1. Sr₄N₂Te (I4/m): ML-r²SCAN hole effective mass 1.5 m_e
2. CaTm2Te4 (Pbcn): ML-r²SCAN hole effective mass 0.5 m_e
3. KTl₂Zn₂F₇ (I4/mmm): ML-r²SCAN hole effective mass 1.8 m_e
4. Cs₃RbNa₂B₂P₄ (C2/m): ML-r²SCAN hole effective mass 2.2 m_e
5. BaSrGe4O8 (P4/ncc): ML-r²SCAN hole effective mass 2.5 m_e
6. BaY₂Nb₄O₁₄ (C2/c): ML-r²SCAN hole effective mass 4 m_e
7. Ca3MoO5 (P-1): ML-r²SCAN hole effective mass 6 m_e
8. Sc₂ZrN₂O₂ (I4/mmm): ML-r²SCAN hole effective mass 0.5 m_e
9. Mn₂ZrWO₈ (Cmmm): ML-r2SCAN+U hole effective mass 1.9 m_e
10. C₂H₅BrN₆PbS (P2₁/c): ML-r2SCAN+rVV10 hole effective mass 4 m_e
11. Mn2ScSbO6 (P1): ML-r2SCAN+U hole effective mass 6 m_e
12. FrY(CS₃)₂ (R3): ML-r²SCAN hole effective mass 3 m_e